Surrogate-model predictions

monoclinic Ga2O3, substitutional Cu on the Ga site adjacent to Cl on the O sublattice | ML-estimated HSE06 | binding energy in the neutral charge state 3.65 eV
diamond, nearest-neighbour configuration of substitutional Zn on the C site and Br occupying one C site | ML-estimated HSE06 | binding energy (positive if they attract) (Br_C(+2) + Zn_C(0) → Br_C–Zn_C(+2)) 4.43 eV
bulk hexagonal BN, nearest-neighbor pair of Li substituting for B and substitutional Be on the B sublattice | ML-predicted HSE06 | complex binding energy with E_F at mid-gap -0.42 eV
tetragonal rutile SnO2, Ge on the Sn site next to interstitial Cu | estimated HSE06 | binding energy evaluated at mid-gap 0.37 eV
zinc-blende ZnSe, complex of one Y atom in place of a host Zn atom and In on the Zn sublattice at nearest-neighbour separation | ML-HSE06 | charge-neutral pair binding energy -0.22 eV
monoclinic HfO2, Ta on Hf's site next to interstitial Cu | ML-HSE06 | binding energy of the 0 complex 0.66 eV
rutile GeO2 (P42/mnm), complex of the Cr interstitial and one Nb atom in place of a host Ge atom at nearest-neighbour separation | surrogate HSE06 | energy gain upon Nb_Ge(+1) + Cr_i(0) → Nb_Ge–Cr_i(+1) 0.59 eV
wurtzite AlN (P63mc), Sc occupying one Al site with the Fe_Al substitutional defect as its nearest neighbour | estimated HSE06 | binding energy in the neutral charge state 0.05 eV
zinc-blende GaP (F-43m), single Ag atom replacing Ga and the Fe_Ga substitutional defect on neighbouring sites | ML-HSE06 | stabilization energy of the pair in Ag_Ga(0) + Fe_Ga(0) → Ag_Ga–Fe_Ga(0) 0.33 eV
silicon, S_Si-F_i pair | estimated HSE06 | binding energy (positive if they attract) (S_Si(0) + F_i(+1) → S_Si–F_i(+1)) 1.86 eV
ZB GaAs, extra Mn atom between lattice sites adjacent to an extra Ni atom between lattice sites | estimated HSE06 | binding energy (positive if they attract) (Fermi level at mid-gap) 0.37 eV
B4 ZnO, manganese substituting for zinc beside gallium substituting for zinc | ML-estimated HSE06 | binding energy (positive if they attract) (Ga_Zn(+1) + Mn_Zn(0) → Ga_Zn–Mn_Zn(+1)) 0.06 eV
wurtzite GaN, Hf_Ga substitutional defect directly beside the Hf-on-Ga substitution | ML-HSE06 | defect-pair binding energy for Hf_Ga(+1) + Hf_Ga(+1) → Hf_Ga–Hf_Ga(+2) -0.37 eV
α-quartz SiO2, complex of Sc replacing a Si atom and Zn at a Si site | estimated HSE06 | binding energy in the neutral charge state 1.64 eV
hafnon, HfSiO4, La on Hf's site next to interstitial F | surrogate HSE06 | binding energy of the pair in charge state 0 1.13 eV
ceria (CeO2) (Fm-3m), one Sb atom in place of a host Ce atom in the first coordination shell of one Ge atom in place of a host Ce atom | surrogate HSE06 | charge-conserving binding energy for Ge_Ce(+1) + Sb_Ce(+1) → Ge_Ce–Sb_Ce(+2) 0.25 eV